Estimated by a model fitted to DFT

ML-estimated r2SCAN run on YF3 [Pnma], As migration by the interstitial mechanism, orthorhombic, charge -1 finished: migration barrier = 0.58 eV
ML-HSE06 run on zinc-blende Si0.5Ge0.5, Zn_Si-V_Si pair, ordered alloy (remark: shallow levels aren't counted) finished: trap level Et − Ev (+1/0) = 0.02 eV
surrogate HSE06 run on quartz (SiO2) [P3_221, trigonal], C_O-I_O pair (remark: shallow levels aren't counted) finished: trap depth Ec − Et (+2/+1) = 6.22 eV
ML-estimated HSE06 run on B1 MgO, In_Mg-V_Mg pair (remark: shallow levels aren't counted) finished: trap depth Ec − Et (0/-1) = 5.8 eV
surrogate HSE06 run on 4H-SiC, Mg_Si-Sn_Si pair finished: association energy for Mg_Si^+1 + Sn_Si^0 -> (Mg_Si–Sn_Si)^+1 (positive means attraction) = -0.04 eV
surrogate HSE06 run on zinc-blende GaAs [F-43m], Mo on Ga's site next to Se on As's site finished: association energy for Mo_Ga^+1 + Se_As^+1 -> (Mo_Ga–Se_As)^+2 (positive means attraction) = -0.14 eV
estimated HSE06 run on ZrSiO4 [I41/amd], Sb migration by the interstitial mechanism, zircon-type, charge -1 finished: migration barrier = 0.51 eV
ML-HSE06 run on rhombohedral LaAlO3 [R-3c], B on Al's site next to Ge on Al's site (remark: shallow levels aren't counted) finished: trap level Et − Ev (+1/0) = 4.94 eV
ML-estimated HSE06 run on wurtzite BeO [P6_3mc, hexagonal], Zn_Be-Be_i pair (remark: shallow levels aren't counted) finished: trap level Et − Ev (-2/-4) = 9.45 eV
ML-predicted HSE06 run on ZnTe [F-43m], C on Te's site next to interstitial F finished: association energy for C_Te^-2 + F_i^-1 -> (C_Te–F_i)^-3 (positive means attraction) = -0.6 eV
ML-estimated HSE06 run on zinc-blende CdTe [F-43m, cubic], Sb_i diffusion, 3+ charge state finished: migration barrier = 1.08 eV
estimated HSE06 run on sinoite (Si2N2O), Cl_O-W_Si pair (remark: shallow levels aren't counted) finished: trap level Et − Ev (+3/+2) = 1.41 eV